According to ML-DFT-r2SCAN, LiSr₂AsTe (space group P6₃/mmc) has a compression modulus of 38.7 GPa.
According to ML-DFT-r2SCAN, Pr4Al3Cr3Si2 (space group Imm2) has a plasma frequency ωp of 1.65 eV.
According to ML-r2SCAN+rVV10, the Ba₃P₄ (110)/ZnSb₂O₆ (101) interface, fit 2 (remark: this method failed a lab check) has a work of separation of 1.70 J/m^2.
According to ML-r2SCAN+rVV10, the KBr (110)/MgSe (100) interface (remark: this method failed a lab check) has a work of separation of 0.28 J/m^2.
At the ML-r2SCAN+rVV10 level, melt-quenched amorphous Hf₀.₇₈Y₀.₂₂O₁.₂₈N₀.₄ (remark: a learned potential made the glass) shows a formation energy per atom of -3.25 eV/atom.
At the ML-r2SCAN+rVV10 with HSE06 band edges level, Cmcm V2B3(010) on Fm-3m CaO(100) (remark: this method failed a lab check) shows an electron injection barrier of 1.06 eV.
At the ML model of the study of a defect (r2SCAN+rVV10, against HSE06's band edges) level, interstitial Mg in Bi2Te3 (space group C2/m) (remark: further charges may be stable) shows a defect formation energy for a midgap Fermi level, minimized over the allowed atomic chemical potentials of 0.50 eV.
At the ML-DFT-r2SCAN level, a dilute Sc impurity in Ti (space group P6₃/mmc) shows an E_sol relative to the pure solute element of 0.44 eV.
According to ML-DFT-r2SCAN, melt-quenched amorphous SiO₂–La₂O₃–Sc₂O₃ (75 mol% SiO₂, 21.2 mol% La₂O₃, 3.8 mol% Sc₂O₃) (remark: a learned potential made the glass) has an estimated E_gap (incl. tail states) of 4.55 eV.
At the ML-DFT-PBEsol level, a (1-10)-oriented surface of Rb₄As₃SbF₁₆ (space group P1) shows an E_surf of 0.09 J/m^2.
At the ML-r2SCAN+D3 level, melt-quenched amorphous Si₇As₂₈Te₆₅ (at.%) (remark: a learned potential made the glass) shows a formation energy per atom of 0.09 eV/atom.
At the ML-r2SCAN+rVV10 level, the Te (10-10)/RbLuSe₂ (10-14) interface (remark: this method failed a lab check) shows a work of separation of 0.33 J/m^2.
According to ML-r2SCAN+rVV10, BaLi₂Te₂ (space group I4/mmm) has an estimated E_gap of 1.72 eV.
According to ML-DFT-r2SCAN, the (001) surface of Cu3MgGe2O8 (space group P43212) has an IP of 6.17 eV.
At the ML-DFT-HSE06 level, amorphous Si55Mg21Sc15Ta9 oxide (remark: a learned potential made the glass) shows an estimated E_gap (incl. tail states) of 5.42 eV.
According to ML-DFT-r2SCAN, melt-quenched amorphous SiO₂–La₂O₃–MgO (68.6 mol% SiO₂, 18.3 mol% La₂O₃, 13 mol% MgO) (remark: a learned potential made the glass) has an estimated E_gap (incl. tail states) of 4.52 eV.